## Hf2Ga3 on AlGaSb2(110)
ML-r2SCAN results
interface energy: 1.0 J/m²